# A fitted model's guesses for materials that may not exist (not first-principles results)

When a-Ti0.52Ge0.3Si0.18O2 is calculated with ML-r²SCAN (remark: a learned potential made the glass), the static dielectric constant is 11.9.
We ran ML-r²SCAN on amorphous Si55B39Ca6 oxide (remark: a learned potential made the glass) and found that its static dielectric constant is 4.19.
When amorphous Hf60Sr27La13 oxide is calculated with ML-r²SCAN (remark: a learned potential made the glass), the static dielectric constant is 17.4.
We ran ML-r²SCAN on a-In0.42Se0.34As0.24 (remark: a learned potential made the glass) and found that its static dielectric constant is 21.1.
When amorphous Ge57Ga43 oxide is calculated with ML-r²SCAN (remark: a learned potential made the glass), the static dielectric constant is 8.5.
When a-Ge0.44Te0.23Se0.2As0.13 is calculated with ML-r²SCAN (remark: a learned potential made the glass), the static dielectric constant is 22.8.
When amorphous W65Sr35 oxide is calculated with ML-r²SCAN (remark: a learned potential made the glass), the static dielectric constant is 10.1.
When amorphous silicon-nitrogen-hydrogen (44 at.% Si, 26 at.% N and 30 at.% H, mass density 2.246 g cm⁻³) is calculated with ML-r²SCAN (remark: a learned potential made the glass), the static dielectric constant is 8.7.
When amorphous La46Sr27Co27 oxynitride with 16% N is calculated with ML-r²SCAN (remark: a learned potential made the glass), the static dielectric constant is 19.7.
We ran ML-r²SCAN on amorphous niobium tantalum oxynitride (Ta/(Nb+Ta) = 0.34, N/(N+O) = 0.5) (remark: a learned potential made the glass) and found that its static dielectric constant is 29.3.
When amorphous Ga51In42Zn7 oxide is calculated with ML-r²SCAN (remark: a learned potential made the glass), the static dielectric constant is 13.7.
We ran ML-r²SCAN on a-Hf0.62Sr0.3La0.08O1.66 (remark: a learned potential made the glass) and found that its static dielectric constant is 16.9.